Estimates, from a fitted model

Columns: ML-estimated band-gap energy [eV]; ML-estimated formation enthalpy [eV/atom]; ML-estimated highest zone-centre phonon frequency [THz]; ML-estimated high-frequency permittivity
Dy6Zn3Si2O16 = 5.4, -3.33, 27, 3.53
SbPNi = 0.48, -0.31, 11, 20.2
Tl2Bi3Se7I = 0.8, -0.33, 5.9, 13.1
Y0.98In0.02O1.4H0.2 = 4.8, -3.58, 28, 3.94
Al2ZnSe3.4S0.6 = 3.5, -1.10, 12, 5.4
Ca3.2Lu0.8Bi3 = 0.27, -0.99, 5.9, 12.7
Mg2SnSe4 (#62) = 1.7, -1.01, 9.1, 6.1
Tl9ErTe6 = 0.48, -0.46, 4.2, 15.9
Sb2Te2.6Se0.4 = 0.32, -0.14, 4.9, 45.8
LiBiMgSe3 = 1.0, -0.95, 8.6, 9.4
V0.94Ta0.06S4 = 1.3, -0.61, 17, 6.2
Ce2V2BrO9 = 2.3, -2.90, 27, 4.41
LaN0.9212F0.0188 = 1.4, -1.62, 7.5, 9.9
Dy3Ga0.99In0.01FeS7 = 1.4, -1.74, 12, 6.3
Cd3Fe2O5F2 (#139) = 2.4, -1.75, 19, 4.41
Al3CdGa3CO12 = 5.1, -2.53, 39, 2.97
Se0.2Te0.8O2 (P42/mnm) = 3.5, -1.05, 24, 4.90
Ta0.25Nb0.75Cl4 = 1.6, -1.45, 13, 4.65
TlPbSbSe4 (#33) = 0.9, -0.31, 6.8, 11.3
Sm4InSbS9 = 2.1, -1.72, 11, 7.2
Hf2SeN2 (#164) = 2.7, -1.90, 18, 7.9
Ga0.9In0.1As0.28Sb0.72 = 0.62, -0.24, 7.5, 13.7
Ga4SnTe0.7S6.3 = 2.8, -0.79, 12, 5.9
Li2CRe0.75Te0.25O6 = 3.5, -1.83, 45, 3.30